At the ML-DFT (r2SCAN) level, Ag₄Au₅Sn (space group P4/mmm) shows a volume-normalised absorption cross-section of a small spherical particle in water over 700–1350 nm of 2.02 μm²/μm³.

At the ML-r2SCAN+rVV10 level, TiNbSe (space group P4/nmm) shows a volume-normalised absorption cross-section of a small spherical particle in water over 700–1350 nm of 5.34 μm²/μm³.

According to ML-DFT (r2SCAN), Al₁₅LaMg₂Pd (space group C2/m) has a volume-normalised absorption cross-section of a small spherical particle in water over 700–1350 nm of 1.72 μm²/μm³.

At the ML-r2SCAN+rVV10 level, LaAuBi2 (space group P4/nmm) shows a volume-normalised absorption cross-section of a small spherical particle in water over 700–1350 nm of 4.54 μm²/μm³.

At the ML-DFT (r2SCAN) level, Al2MoGa (space group Fm-3m) shows a volume-normalised absorption cross-section of a small spherical particle in water over 700–1350 nm of 6.44 μm²/μm³.

According to ML-DFT (r2SCAN), Pd3PtIr12 (space group P4/mmm) has a volume-normalised absorption cross-section of a small spherical particle in water over 700–1350 nm of 1.58 μm²/μm³.

According to ML-DFT (r2SCAN), BaPdRuY (space group F-43m) has a volume-normalised absorption cross-section of a small spherical particle in water over 700–1350 nm of 5.66 μm²/μm³.

At the ML-DFT (r2SCAN) level, Ir₂LaP₄Sr (space group Amm2) shows a volume-normalised absorption cross-section of a small spherical particle in water over 700–1350 nm of 6.91 μm²/μm³.

At the ML-DFT (r2SCAN) level, Ni₃SiZr₂ (space group P6₃/mmc) shows a volume-normalised absorption cross-section of a small spherical particle in water over 700–1350 nm of 4.04 μm²/μm³.

At the ML-DFT (r2SCAN) level, P₃RhV (space group P6₃mc) shows a volume-normalised absorption cross-section of a small spherical particle in water over 700–1350 nm of 3.98 μm²/μm³.

According to ML-DFT (r2SCAN), CoNiPdPt (space group I-4m2) has a volume-normalised absorption cross-section of a small spherical particle in water over 700–1350 nm of 3.51 μm²/μm³.

According to ML-DFT (r2SCAN), AlHfPd₂Y₂Zn (space group Fm-3m) has a volume-normalised absorption cross-section of a small spherical particle in water over 700–1350 nm of 6.81 μm²/μm³.

At the ML-DFT (r2SCAN) level, Sc₃Zr₅ (space group Pmm2) shows a volume-normalised absorption cross-section of a small spherical particle in water over 700–1350 nm of 4.83 μm²/μm³.

According to ML-r2SCAN+rVV10, Ru2P2Se (space group Pnma) has a volume-normalised absorption cross-section of a small spherical particle in water over 700–1350 nm of 3.42 μm²/μm³.

According to ML-DFT (r2SCAN), BiIn₂Pd₅ (space group I4/mmm) has a volume-normalised absorption cross-section of a small spherical particle in water over 700–1350 nm of 5.06 μm²/μm³.

At the ML-DFT (r2SCAN) level, AuHf₄V (space group P4/mmm) shows a volume-normalised absorption cross-section of a small spherical particle in water over 700–1350 nm of 5.02 μm²/μm³.

According to ML-DFT (r2SCAN), Al₂GeLa (space group P6₃/m) has a volume-normalised absorption cross-section of a small spherical particle in water over 700–1350 nm of 3.98 μm²/μm³.

According to ML-DFT (r2SCAN), BaCo4Sc8 (space group I4/mmm) has a volume-normalised absorption cross-section of a small spherical particle in water over 700–1350 nm of 5.35 μm²/μm³.

According to ML-DFT (r2SCAN), Cu₃O₃PtTe₄V₂ (space group Cmc2₁) has a volume-normalised absorption cross-section of a small spherical particle in water over 700–1350 nm of 6.05 μm²/μm³.

At the ML-DFT (r2SCAN) level, AlMgTiZn (space group P4mm) shows a volume-normalised absorption cross-section of a small spherical particle in water over 700–1350 nm of 4.79 μm²/μm³.

At the ML-r2SCAN+U level, Al₂La₂O₇ (space group Fd-3m) shows a volume-normalised absorption cross-section of a small spherical particle in water over 700–1350 nm of 19.0 μm²/μm³.

At the ML-DFT (r2SCAN) level, Pd₃Pt₉ScY₂ (space group P2₁/m) shows a volume-normalised absorption cross-section of a small spherical particle in water over 700–1350 nm of 4.12 μm²/μm³.

According to ML-DFT (r2SCAN), Ca2ZnCu3As4 (space group P-4m2) has a volume-normalised absorption cross-section of a small spherical particle in water over 700–1350 nm of 9.5 μm²/μm³.

According to ML-DFT (r2SCAN), SnTiZn₃ (space group P2/m) has a volume-normalised absorption cross-section of a small spherical particle in water over 700–1350 nm of 4.26 μm²/μm³.

According to ML-DFT (r2SCAN), BaCa6La2Cu2Au4 (space group C2) has a volume-normalised absorption cross-section of a small spherical particle in water over 700–1350 nm of 6.02 μm²/μm³.

According to ML-DFT (r2SCAN), Co₄MgY₃ (space group R-3m) has a volume-normalised absorption cross-section of a small spherical particle in water over 700–1350 nm of 5.16 μm²/μm³.

According to ML-DFT (r2SCAN), Ga₂IrMg₆ (space group P-62m) has a volume-normalised absorption cross-section of a small spherical particle in water over 700–1350 nm of 3.08 μm²/μm³.

At the ML-DFT (r2SCAN) level, BaMg₆Y₂ (space group P6/mmm) shows a volume-normalised absorption cross-section of a small spherical particle in water over 700–1350 nm of 5.69 μm²/μm³.

At the ML-DFT (r2SCAN) level, CuFe₄Ti (space group F-43m) shows a volume-normalised absorption cross-section of a small spherical particle in water over 700–1350 nm of 3.70 μm²/μm³.

At the ML-r2SCAN+rVV10 level, BMnSc (space group P4/nmm) shows a volume-normalised absorption cross-section of a small spherical particle in water over 700–1350 nm of 5.84 μm²/μm³.

At the ML-DFT (r2SCAN) level, Pt2SnC (space group P21/m) shows a volume-normalised absorption cross-section of a small spherical particle in water over 700–1350 nm of 5.53 μm²/μm³.

According to ML-r2SCAN+rVV10, HfIrSiTe₆ (space group P2/m) has a volume-normalised absorption cross-section of a small spherical particle in water over 700–1350 nm of 5.01 μm²/μm³.